Values estimated by a neural network for real and hypothetical materials (not calculations)

RbTi32Se21N12 (Cm, No. 8) was studied in ML-r²SCAN, where its ε″ (interband, 0.5 eV) equals 43.